Output of a DFT surrogate:

the SrZr0.25Sn0.75O3–Ba0.5Sr0.5HfO3 heterointerface, strained to KTa0.5Nb0.5O3 (001) was studied in an ML model of a dielectric-dependent hybrid + SOC (remark: this method failed a lab check), where its Ec(Ba0.5Sr0.5HfO3) - Ec(SrZr0.25Sn0.75O3) equals 0.64 eV.

the SrHf0.5Ti0.5O3–PbTiO3 heterointerface, strained to LaAl0.5Ga0.5O3 (001) was studied in an ML model of a dielectric-dependent hybrid + SOC (remark: this method failed a lab check), where its Ec(PbTiO3) - Ec(SrHf0.5Ti0.5O3) equals -1.01 eV.

Within an ML model of a dielectric-dependent hybrid + SOC, the KTaO3–KSbO3 heterointerface, strained to Sr0.5Pb0.5HfO3 (001) (remark: this method failed a lab check) is found to have an Ec(KSbO3) - Ec(KTaO3) of -2.43 eV.

the β-Al1.5Ga0.5O3–β-Y1.25In0.5Ga0.25O3 heterointerface, strained to β-Al0.75In0.25GaO3 (001) was studied in an ML model of a dielectric-dependent hybrid + SOC (remark: this method failed a lab check), where its Ec(β-Y1.25In0.5Ga0.25O3) - Ec(β-Al1.5Ga0.5O3) equals -0.43 eV.